1. MgHf₂N₃ (Pnma): ML-r2SCAN+rVV10 optical reflectivity R at 633 nm 57.3 %